{"formula": "film of Ga(010) on Si2N2O(110)", "xc": "ML-r²SCAN+rVV10 with HSE06 band edges", "Schottky barrier height for electrons [eV]": 4.0}
{"formula": "film of CoAl(110) on PbF2(111)", "xc": "ML-r²SCAN+rVV10 with HSE06 band edges", "Schottky barrier height for electrons [eV]": 2.2}
{"formula": "film of Ni(001) on AlF3(10−10)", "xc": "ML-r²SCAN+rVV10 with HSE06 band edges", "Schottky barrier height for electrons [eV]": 2.7}
{"formula": "film of Ag(001) on PbWO4(101)", "xc": "ML-r²SCAN+rVV10 with HSE06 band edges", "Schottky barrier height for electrons [eV]": 1.8}
{"formula": "film of Cu(001) on LaGaO3(120)", "xc": "ML-r²SCAN+rVV10 with HSE06 band edges", "Schottky barrier height for electrons [eV]": 2.3}
{"formula": "film of Sr(111) on YF3(010)", "xc": "ML-r²SCAN+rVV10 with HSE06 band edges", "Schottky barrier height for electrons [eV]": 2.1}
{"formula": "film of Zn(0001) on LaScO3(100)", "xc": "ML-r²SCAN+rVV10 with HSE06 band edges", "Schottky barrier height for electrons [eV]": 2.2}
{"formula": "film of Al(111) on LaScO3(100)", "xc": "ML-r²SCAN+rVV10 with HSE06 band edges", "Schottky barrier height for electrons [eV]": 1.7}
{"formula": "film of Ru(0001) on Zr-terminated CaZrO3(010)", "xc": "ML-r²SCAN+rVV10 with HSE06 band edges", "Schottky barrier height for electrons [eV]": 2.4}
{"formula": "film of Mo(110) on SnO2(101)", "xc": "ML-r²SCAN+rVV10 with HSE06 band edges", "Schottky barrier height for electrons [eV]": -0.3}
{"formula": "V(110) on KBr(110) (rock salt structure)", "xc": "ML-r²SCAN+rVV10 with HSE06 band edges", "Schottky barrier height for electrons [eV]": 1.1}
{"formula": "film of Pd(001) on K-terminated KMgF3(001)", "xc": "ML-r²SCAN+rVV10 with HSE06 band edges", "Schottky barrier height for electrons [eV]": 5.7}
{"formula": "film of CuZn(110) on AlF3(10−10)", "xc": "ML-r²SCAN+rVV10 with HSE06 band edges", "Schottky barrier height for electrons [eV]": 2.4}
{"formula": "film of Cu(001) on polar orthorhombic hafnia-structured ZrO2(210)", "xc": "ML-r²SCAN+rVV10 with HSE06 band edges", "Schottky barrier height for electrons [eV]": 2.0}
{"formula": "film of La(111) on Sr-terminated SrSnO3(010)", "xc": "ML-r²SCAN+rVV10 with HSE06 band edges", "Schottky barrier height for electrons [eV]": -0.2}
{"formula": "film of Pb(111) on BaF2(111)", "xc": "ML-r²SCAN+rVV10 with HSE06 band edges", "Schottky barrier height for electrons [eV]": 3.4}
{"formula": "Au(111) on KBr(110) (rock salt structure)", "xc": "ML-r²SCAN+rVV10 with HSE06 band edges", "Schottky barrier height for electrons [eV]": 3.1}
{"formula": "Y(0001) on Si3N4(10−10) (α-silicon nitride structure)", "xc": "ML-r²SCAN+rVV10 with HSE06 band edges", "Schottky barrier height for electrons [eV]": 3.3}
{"formula": "TiAl(101) on YAlO3(100) (orthorhombic perovskite structure)", "xc": "ML-r²SCAN+rVV10 with HSE06 band edges", "Schottky barrier height for electrons [eV]": 2.7}
{"formula": "film of Ni(111) on CaF2(111)", "xc": "ML-r²SCAN+rVV10 with HSE06 band edges", "Schottky barrier height for electrons [eV]": 3.8}
{"formula": "Sn(100) on ZrO2-ended BaZrO3(001) (cubic perovskite structure)", "xc": "ML-r²SCAN+rVV10 with HSE06 band edges", "Schottky barrier height for electrons [eV]": 1.5}
{"formula": "film of Bi(0001) on SrO-terminated SrTiO3(001)", "xc": "ML-r²SCAN+rVV10 with HSE06 band edges", "Schottky barrier height for electrons [eV]": 2.1}
{"formula": "Pt(001) on Cu2O(111) (cuprite structure)", "xc": "ML-r²SCAN+rVV10 with HSE06 band edges", "Schottky barrier height for electrons [eV]": 1.2}
{"formula": "Sn(100) on LaGaO3(120) (orthorhombic perovskite structure)", "xc": "ML-r²SCAN+rVV10 with HSE06 band edges", "Schottky barrier height for electrons [eV]": 2.0}
{"formula": "film of Rh(001) on Na2O(110)", "xc": "ML-r²SCAN+rVV10 with HSE06 band edges", "Schottky barrier height for electrons [eV]": 1.0}
{"formula": "film of Ti(0001) on MgTiO3(10−14)", "xc": "ML-r²SCAN+rVV10 with HSE06 band edges", "Schottky barrier height for electrons [eV]": 0.8}
{"formula": "film of Pt(001) on LaAlO3(11−20)", "xc": "ML-r²SCAN+rVV10 with HSE06 band edges", "Schottky barrier height for electrons [eV]": 2.3}
{"formula": "film of Cd(0001) on LiF(110)", "xc": "ML-r²SCAN+rVV10 with HSE06 band edges", "Schottky barrier height for electrons [eV]": 5.8}
{"formula": "film of Co(0001) on BeAl2O4(101)", "xc": "ML-r²SCAN+rVV10 with HSE06 band edges", "Schottky barrier height for electrons [eV]": 4.6}
{"formula": "Zr(0001) on NaF(001) (rock salt structure)", "xc": "ML-r²SCAN+rVV10 with HSE06 band edges", "Schottky barrier height for electrons [eV]": 2.1}
{"formula": "film of Au(111) on NaF(001)", "xc": "ML-r²SCAN+rVV10 with HSE06 band edges", "Schottky barrier height for electrons [eV]": 5.0}
{"formula": "film of Co(0001) on B2O3(01−11)", "xc": "ML-r²SCAN+rVV10 with HSE06 band edges", "Schottky barrier height for electrons [eV]": 3.4}